In place of calculations or measurements, all entries below give a machine-learned model's estimate of what the named method would yield. Some random noise has been added.

With the ML-predicted HSE06 hybrid DFT functional, the binding energy (positive if they attract) (between neutral defects) for Sc_Ge-N_i in zinc-blende Si0.5Ge0.5 (an ordered alloy) works out to about 2.3 eV.
[ML-predicted HSE06 hybrid DFT] The attachment energy (one extra neutral interstitial joining a neutral cluster, positive if bound) for a single fluorine interstitial trapped by a complex of one vacancy and one As on adjoining lattice sites in germanium is 1.6 eV.
At the ML-predicted HSE06 hybrid DFT level, the binding energy of the added interstitial for the Li_i defect bound to the Be2V complex in diamond cubic silicon (Fd-3m) (remark: all defects neutral) is about 1.7 eV.
In this work, the interstitial binding energy (relative to the existing neutral cluster and a distant neutral interstitial, positive if bound) for the GaV complex in diamond cubic Si (Fd-3m) after capturing interstitial aluminum at the ML-predicted HSE06 hybrid DFT level is 5.08 eV.
The ML-predicted HSE06 hybrid DFT number for the interstitial binding energy (relative to the existing neutral cluster and a distant neutral interstitial, positive if bound) of the Mn_i defect added to a monovacancy with three Sn substituted in its first shell in diamond-cubic Ge (Fd-3m, cubic) is 2.11 eV.
Question: For the Cd_Ge-Mg_Ge associate in zinc-blende Si0.5Ge0.5 (atomically ordered alloy), what is the pair binding energy for neutral defects (isolated defects minus complex) in ML-predicted HSE06 hybrid DFT? Answer: about 0.9 eV.
Entry for a nearest-neighbor Sc_Si–Zn_Si pair in diamond cubic silicon (Fd-3m): ML-predicted HSE06 hybrid DFT binding energy of the complex (isolated defects minus complex) for neutral defects = 1.8 eV.
